Estimated by a model fitted to DFT

| formula | method | remark | separation work [J m-2] |
|---|---|---|---|
| Fm-3m Co2MnSi(111) on Pnma GeSe(100) | ML-r²SCAN+rVV10 | this method failed a lab check: work of separation | 2.36 |
| pyrochlore Bi$_2$Ru$_2$O$_7$ (110) deposited on AlB2-type YbSi$_2$ (11-20) | ML-r²SCAN+rVV10 | - | 2.31 |
| C15 HfMo$_2$ (111) deposited on trigonal SrMg$_2$Sb$_2$ (0001) | ML-r²SCAN+rVV10 | this method failed a lab check: work of separation | 2.48 |
| orthorhombic Nb$_2$C (100) deposited on hexagonal Ru$_2$B$_3$ (10-10) | ML-r²SCAN+rVV10 | - | 3.98 |
| hexagonal Zn (0001) deposited on NiAs-type RhTe (10-10) | ML-r²SCAN+rVV10 | - | 0.79 |
| TaN (11-20) [P-62m] deposited on cubic KCl (100) | ML-r²SCAN+rVV10 | this method failed a lab check: work of separation | 0.35 |
| cubic Ba$_3$SnO (110) deposited on monoclinic Cu$_2$GeSe$_3$ (010) | ML-r²SCAN+rVV10 | this method failed a lab check: work of separation | 1.6 |
| tetragonal TiAl (001) deposited on rock-salt GdSb (100) | ML-r²SCAN+rVV10 | - | 2.9 |
| Im-3m Nb(110) on Pmn21 Ag3PS4(100) | ML-r²SCAN+rVV10 | this method failed a lab check: work of separation | 2.83 |
| orthorhombic Ni$_2$Ge (100) deposited on monoclinic TaSb$_2$ (20-1) | ML-r²SCAN+rVV10 | - | 2.02 |
| FeB-type ZrGe (010) deposited on C49 ZrSi$_2$ (021) | ML-r²SCAN+rVV10 | - | 2.49 |
| cubic CoAl (110) deposited on monoclinic MgWO$_4$ (010) | ML-r²SCAN+rVV10 | this method failed a lab check: work of separation | 0.81 |
| tetragonal W$_5$Si$_3$ (110) deposited on cubic LaPt$_2$ (110) | ML-r²SCAN+rVV10 | - | 3.38 |
| P63/mmc BN(0001) on P-3m1 La2O3(0001) | ML-r²SCAN+rVV10 | - | 0.43 |
| Pmc21 AlGaN2(100) [wurtzite (11-20)] on Pnnm FeP2(010) | ML-r²SCAN+rVV10 | - | 2.19 |
| Chevrel-phase Mo$_3$Te$_4$ (10-11) deposited on monoclinic MnPS$_3$ (001) | ML-r²SCAN+rVV10 | this method failed a lab check: work of separation | 0.22 |